Predictions of a model fitted to DFT for known or invented materials (not first-principles results).

With ML-r2SCAN meta-GGA, we obtain for Sc3Ir4Ge4 (space group Immm) an intensity reflection coefficient at 450 nm of 46.9 %. Calculations on monoclinic SrCeMnPO$_6$ (space group No. 7) with ML-r²SCAN+U yield a ferromagnetic stabilization energy relative to the lowest competing magnetic order of -6 meV per magnetic atom. Calculations on tetragonal BaAl$_3$Cr$_4$O$_{16}$ (space group No. 115) with ML-r2SCAN meta-GGA yield a ρλ product along the best axis of 142 ×10⁻¹⁶ Ω m². Calculations on CrFe5P3 (space group Amm2) with ML-r2SCAN meta-GGA yield an absolute DOS spin polarization at E$_F$ of 31.8 %.